ML-r²SCAN predicts that the (100) surface of tin tungsten oxide Sn7WO16 (C2) has a surface energy of 1.0 J/m².
ML-r²SCAN predicts that LiSr2Ba(B2O5)(BO3) (P21/c) has an electron effective mass of 0.6 electron masses.
ML-r²SCAN predicts that Y2AlV2B3C4 (R3m) has a bulk modulus of 194 GPa.
ML-BEEF-vdW, on RPBE's structures gives the (131) surface of Ta6P5 (C2/m) an adsorption energy of O by BEEF-vdW of -1.4 eV.
ML-r²SCAN predicts that Tc in Cu at 550 K has a free energy of segregation to grain boundaries of -0.3 eV.
ML-r²SCAN+rVV10 predicts that the lanthanum silver nitride La4AgN (Pmmn) has a plasma frequency of 2.5 eV.
ML-HSE06 predicts that the aluminum chromium molybdenum oxide Al7CrMo16O48 (C2) (remark: without LO-TO splitting) has a highest zone-center phonon of 858 cm⁻¹.
ML-r²SCAN gives BaY2Si3O10 (P21/m) an electronic permittivity of 3.0.
ML-r²SCAN with HSE06 band edges predicts that a LaGe/InGaAs2(110) stack (remark: this method failed a lab check) has an electron barrier of -0.2 eV.
ML-r²SCAN+rVV10 predicts that VC(001) (rock salt structure) covered by Cu3Au(111) (remark: this method failed a lab check) has a work of separation of 2.1 J/m².
ML-r²SCAN+rVV10 gives Be3SiP2Se2 (Pmma) a predicted band gap of 1.4 eV.
ML-r²SCAN gives NiGa2 intermetallic (Cmcm) a shear modulus of 65 GPa.
ML-HSE06+SOC gives In0.0625Ga0.9375As/ZnS0.1875Se0.8125 on Ge(110) (remark: this method failed a lab check) an electron barrier from the first layer into the second of 0.1 eV.
an ML model of a learned potential gives melt-quenched amorphous 83.7SiO2-14La2O3-2.3Ta2O5 (mol%) a density of 3.4 g/cm³.
ML-r²SCAN on a learned potential's paths predicts that V_Mg migration in magnesium cyanamide (P42/nmc) (ion charge: 2, path: the easiest) has a migration barrier of 1.0 eV.
ML-r²SCAN+rVV10 predicts that the Ag(100)/monolayer GeS junction has a unrelaxed work of separation of 0.8 J/m².